# Approximate values from a learned model for known or invented materials (not first-principles results)

FeVO4 [#9] | ML-r2SCAN meta-GGA | average lattice thermal conductivity κL at 300 K without isotope scattering (Boltzmann transport equation, r2SCAN): 4.3 W/(m K)
Zn2CuAlTe4 [Pmn21], temperature: 300 | ML-r²SCAN+rVV10 | average lattice thermal conductivity κL at 300 K without isotope scattering (Boltzmann transport equation, r2SCAN): 10.4 W/(m K)
BiZnFe11O19 [#186], at T = 300 K | ML-r2SCAN meta-GGA | isotopically pure lattice thermal conductivity: 4.4 W/(m K)
NaCaAlAs2 [Cmc21], temperature: 300 | ML-r²SCAN+rVV10 | average lattice thermal conductivity κL at 300 K without isotope scattering (Boltzmann transport equation, r2SCAN): 3.14 W/(m K)
Ba2TiF6 [#61], at T = 300 K | ML-r²SCAN+U | isotopically pure lattice thermal conductivity: 1.26 W/(m K)
Ba3Lu2IrO9 [#164] | ML-r2SCAN meta-GGA | average lattice thermal conductivity κL at 300 K without isotope scattering (Boltzmann transport equation, r2SCAN): 4.5 W/(m K)
LiBS2 [#33] | ML-r2SCAN meta-GGA | average lattice thermal conductivity κL at 300 K without isotope scattering (Boltzmann transport equation, r2SCAN): 15.2 W/(m K)
FeZr7O16 [#1], at T = 300 K | ML-r2SCAN meta-GGA | isotopically pure lattice thermal conductivity: 4.4 W/(m K)
PbZnF2 [#160], temperature: 300 | ML-r²SCAN+rVV10 | average lattice thermal conductivity κL at 300 K without isotope scattering (Boltzmann transport equation, r2SCAN): 1.38 W/(m K)
Ag2CdSiS4 [#121] | ML-r²SCAN+rVV10 | average lattice thermal conductivity κL at 300 K without isotope scattering (Boltzmann transport equation, r2SCAN): 0.71 W/(m K)
LaMoSe4 [P-43m], at 300 K | ML-r²SCAN+U | isotopically pure lattice thermal conductivity: 1.04 W/(m K)
GdFeSbO [#129], at T = 300 K | ML-r2SCAN meta-GGA | isotopically pure lattice thermal conductivity: 5.6 W/(m K)